ML estimates for possibly hypothetical materials.

We ran ML-DD-RSH-CAM on Zn$_{\mathrm{S}}$ in ZrZnSe$_2$S (P$\bar{3}$m1) (remark: further charges may be stable) and found that its (+1/0) charge transition level above the VBM is 1.32 eV.
We ran ML-r2SCAN meta-GGA on a-Co$_{58}$B$_{27}$P$_{15}$ (at.%) (remark: a learned potential made the glass; the modulus is about 15% above a fully relaxed glass's) and found that its modulus of elasticity is 196 GPa.
We ran ML-r²SCAN+rVV10 with HSE06 band edges on Li$_{\mathrm{Zn}}$ in Zn$_4$Te$_3$Se (P$\bar{4}$3m) (growth conditions giving the lowest defect formation energy) (remark: further charges may be stable) and found that its formation energy with the Fermi level at midgap is -0.07 eV.
When RhGdLiSb (F$\bar{4}$3m) is calculated with ML-r2SCAN meta-GGA, the electron effective mass is 0.83 m_e.
We ran ML-r²SCAN+rVV10 on the (1 0 1) face of La$_2$O$_3$ (P$\bar{4}$2$_1$c) and found that its E$_{vac}$ − E$_{VBM}$ is 4.96 eV.
We ran ML-r²SCAN+rVV10 with HSE06 band edges on C2/c SrAl4O7(100) on Fm-3m ThO2(111) and found that its valence band offset E$_v$(SrAl$_4$O$_7$) − E$_v$(ThO$_2$) is -0.03 eV.
When a dilute Au impurity in Sb (R$\bar{3}$m) is calculated with ML-r²SCAN+rVV10, the heat of solution with respect to the pure elemental solute is 0.64 eV.
We ran ML-HSE06 + SOC on the GaSb–In$_{0.0625}$Ga$_{0.9375}$As$_{0.125}$Sb$_{0.875}$ heterointerface on a (001) In$_{0.5625}$Al$_{0.4375}$Sb substrate (remark: this method failed a lab check) and found that its valence band offset E$_v$(GaSb) − E$_v$(In$_{0.0625}$Ga$_{0.9375}$As$_{0.125}$Sb$_{0.875}$) is 0.00 eV.